Calculated results with some random noise added

| crystal | space group | case | theory | remark | result |
|---|---|---|---|---|---|
| A-La2O3 | - | N on O's site next to a vacancy of O | approximate HSE06 | a level of N_O–v_O may be missing | transition level above valence band (-1/-2) 5.01 eV |
| 4H-SiC | P63mc | nearest-neighbour pair of F occupying one C site and B occupying one Si site | approximate HSE06 | - | fixed-charge binding energy (q = 0) 1.4 eV |
| zinc-blende GaAs | - | interstitial Mo carrying total charge +2, unpaired electrons: 2 | approximate r2SCAN | If the spin changes on the way, to 4 unpaired electrons, the barrier in r2SCAN could be as low as 1.17 eV; If the spin changes on the way, to 4 unpaired electrons, the barrier in HSE06 could be as low as 1.20 eV | migration barrier (in all three dimensions) 1.73 eV |
| C | Fd-3m | As on C's site next to O on C's site | approximate HSE06 | As_C–O_C(0) has rearranged away from the named sites | binding energy (positive if they attract) (As_C(+1) + O_C(-1) → As_C–O_C(0)) 3.69 eV |
| TiO2 | P42/mnm | Si_int in the +4 charge state, rutile | approximate r2SCAN | - | migration enthalpy (along [0 0 1]) 0.22 eV |
| Nb | Im-3m | interstitial N atom, bcc | approximate r2SCAN | - | diffusion barrier (in all three dimensions) 1.48 eV |
| BeO | P63mc | Au(i) in the -1 charge state, wurtzite | approximate r2SCAN | In r2SCAN a form with the displaced host atom further from the guest, or the host further rearranged, lies up to 0.3 eV below the lowest compact form | migration barrier (within the (0 0 1) plane) 1.01 eV |
| monoclinic ZrO2 | - | C on O's site next to Ga on Zr's site | approximate HSE06 | the host may rearrange around C_O(+4) | fixed-charge binding energy (q = +3) 3.12 eV |